formula; symmetry; theory; remark; result
Sr2PdPtSn; P4/mmm; ML-r2SCAN meta-GGA; -; interband ε2 (5 eV) 4.78
Sn2Sc2Bi; P4/mbm; ML-r2SCAN meta-GGA; -; reflectance (650 nm) 59.1 %
LaTaO4(1 1 -1) surface; P2/c; ML-r2SCAN meta-GGA; -; filled surface states above valence top 0.237 eV
MnBi2TeS3; P1; ML-r2SCAN and HSE06; -; largest longitudinal g 165 mV m/N
Ca2RhIr3Mn4; P-4m2; ML-r2SCAN meta-GGA; -; elastic constant (C13) 95 GPa
CaHg2ZnSe4; I-4; ML-r2SCAN+rVV10 and r2SCAN; -; largest longitudinal g 97 mV m/N
Ba2N2Au; P4/mmm; ML-r2SCAN meta-GGA; -; highest plasma frequency 2.87 eV
La7HoFe5C10; P42/mmc; ML-r2SCAN meta-GGA; 4f moments left out; Curie Weiss temperature -487 K
SrPtTeO6; P4/mmm; ML-r2SCAN meta-GGA; -; distance to the next conduction band 0.07 eV
Zr3PdAl2; P4/mmm; ML-r2SCAN meta-GGA; -; interband ε2 (0.5 eV) 67
Ti5Bi8IrPd7Se4; I4/m; ML-r2SCAN+rVV10; -; elastic constant (C66) 30.6 GPa
Ca3Pt8Hg; R3m; ML-r2SCAN meta-GGA; -; interband ε2 (2 eV) 19.2